Calculated results with some random noise added

monoclinic ZrO2, Sc on Zr's site next to Ti on Zr's site
functional: approximate HSE06
remark: the host may rearrange around Sc_Zr–Ti_Zr(+2); the host may rearrange around Sc_Zr(+1); the host may rearrange around Ti_Zr(+2)
binding energy when E_F lies at the host's own trapped hole's level: 0.07 eV

cubic BN, C on B's site next to interstitial H
functional: approximate HSE06
complex binding energy for total charge +1: 2.47 eV

polar orthorhombic HfO2, La_Hf-La_Hf complex
functional: approximate HSE06
energy gain upon La_Hf(-1) + La_Hf(-1) → La_Hf–La_Hf(-2): -0.4 eV

α-quartz SiO2 (space group P3221), complex of an Al_Si substitution and substitutional carbon on the oxygen sublattice
functional: approximate HSE06
binding energy of the pair in charge state +1: 3.19 eV